{"formula": "ZnCr2O7", "sg": "P21", "case": "(100) surface", "xc": "ML-r²SCAN", "E_vac − E_VBM [eV]": 8.64}
{"formula": "ordered K₀.₅Na₀.₅SbSe₂ (001)", "sg": "No. 13", "xc": "ML-r2SCAN+rVV10", "E_vac − E_VBM [eV]": 4.95}
{"formula": "LiFeSiO₄ (010)", "sg": "No. 20", "xc": "ML-r²SCAN", "E_vac − E_VBM [eV]": 6.57}
{"formula": "MnSn₂Se₃ (manganese tin selenide)", "sg": "No. 62", "case": "(001) slab", "xc": "ML-r²SCAN", "E_vac − E_VBM [eV]": 4.81}
{"formula": "Rb₃YSb₂O₆ (0001)", "sg": "No. 164", "xc": "ML-r²SCAN", "E_vac − E_VBM [eV]": 3.59}
{"formula": "Cd4PoTe3", "sg": "Pmn21", "case": "(010) surface", "xc": "ML-r2SCAN+rVV10", "E_vac − E_VBM [eV]": 5.35}
{"formula": "LaYSc₂O₆ (lanthanum yttrium scandium oxide)", "sg": "No. 31", "case": "(010) slab", "xc": "ML-r²SCAN", "E_vac − E_VBM [eV]": 5.76}
{"formula": "CsCd2GaS4", "sg": "I-42m", "case": "(102) surface", "xc": "ML-r²SCAN", "E_vac − E_VBM [eV]": 5.42}
{"formula": "double perovskite barium zinc tungstate (110)", "xc": "ML-r²SCAN", "E_vac − E_VBM [eV]": 5.82}
{"formula": "CaLaCuTeS₂ (110)", "sg": "No. 63", "xc": "ML-r2SCAN+rVV10", "E_vac − E_VBM [eV]": 4.87}
{"formula": "Ba₈CaNi₇F₃₂ (barium calcium nickel fluoride)", "sg": "No. 1", "case": "(100) slab", "xc": "ML-r2SCAN+U", "E_vac − E_VBM [eV]": 6.77}
{"formula": "Na3BiS3", "sg": "R-3", "case": "(02-21) surface", "xc": "ML-r²SCAN", "E_vac − E_VBM [eV]": 4.62}
{"formula": "ScSbTe₃ (001)", "sg": "No. 11", "xc": "ML-r2SCAN+D4", "E_vac − E_VBM [eV]": 5.23}
{"formula": "LaLu₇Ta₈O₃₂ (lanthanum lutetium tantalum oxide)", "sg": "No. 1", "case": "(110) slab", "xc": "ML-r2SCAN+rVV10", "E_vac − E_VBM [eV]": 6.49}
{"formula": "LiAg₇Rh₈S₁₆ (lithium silver rhodium sulfide)", "sg": "No. 8", "case": "(001) slab", "xc": "ML-r²SCAN", "E_vac − E_VBM [eV]": 4.55}
{"formula": "PdPtS₄ (palladium platinum sulfide)", "sg": "No. 14", "case": "(110) slab", "xc": "ML-r2SCAN+rVV10", "E_vac − E_VBM [eV]": 5.58}
{"formula": "SrB2O4", "sg": "Pccn", "case": "(010) surface", "xc": "ML-r²SCAN", "E_vac − E_VBM [eV]": 6.33}
{"formula": "Sr3ZnNb2O9", "sg": "P-3m1", "case": "(01-12) surface", "xc": "ML-r²SCAN", "E_vac − E_VBM [eV]": 5.86}
{"formula": "Pt₃P₂S₈ (011̄2)", "sg": "No. 164", "xc": "ML-r²SCAN", "E_vac − E_VBM [eV]": 6.25}
{"formula": "Sc₃Gd₅O₁₂ (scandium gadolinium oxide)", "sg": "No. 11", "case": "(0110) slab", "xc": "ML-r²SCAN", "E_vac − E_VBM [eV]": 5.69}
{"formula": "bismuth selenide iodide (BiSeI)", "sg": "No. 216", "case": "(100) slab", "xc": "ML-r2SCAN+rVV10", "E_vac − E_VBM [eV]": 5.94}
{"formula": "Sc₂S₅ (scandium sulfide)", "sg": "No. 12", "case": "(201̄) slab", "xc": "ML-r2SCAN+rVV10", "E_vac − E_VBM [eV]": 6.03}
{"formula": "BaGa₂Se₂ (barium gallium selenide)", "sg": "No. 14", "case": "(121) slab", "xc": "ML-r2SCAN+rVV10", "E_vac − E_VBM [eV]": 4.33}
{"formula": "monoclinic thulium orthoniobate (010)", "xc": "ML-r²SCAN", "remark": "4f levels left out", "E_vac − E_VBM [eV]": 7.92}
{"formula": "tetragonal strontium bismuth tantalum oxide (103)", "xc": "ML-r²SCAN", "E_vac − E_VBM [eV]": 6.43}
{"formula": "Ba₂Ga₂Ge₂O₉ (0001)", "sg": "No. 165", "xc": "ML-r2SCAN+U", "E_vac − E_VBM [eV]": 4.86}
{"formula": "CaGa₄Sb₄S (112̄0)", "sg": "No. 160", "xc": "ML-r2SCAN+rVV10", "E_vac − E_VBM [eV]": 4.70}
{"formula": "Sr3Ca3Al4O12", "sg": "R32", "case": "(10-14) surface", "xc": "ML-r2SCAN+rVV10", "E_vac − E_VBM [eV]": 4.27}
{"formula": "BaAl₂SnO₆ (barium aluminum tin oxide)", "sg": "No. 12", "case": "(110) slab", "xc": "ML-r²SCAN", "E_vac − E_VBM [eV]": 6.03}
{"formula": "Sc(HF2)3", "sg": "R-3", "case": "(10-11) surface", "xc": "ML-r2SCAN+U+rVV10", "E_vac − E_VBM [eV]": 9.89}
{"formula": "KNpCl₆ (potassium neptunium chloride)", "sg": "No. 15", "case": "(111̄) slab", "xc": "ML-r2SCAN+rVV10", "E_vac − E_VBM [eV]": 7.38}
{"formula": "Zn2SnO2S", "sg": "Cmc21", "case": "(100) surface", "xc": "ML-r²SCAN", "E_vac − E_VBM [eV]": 5.68}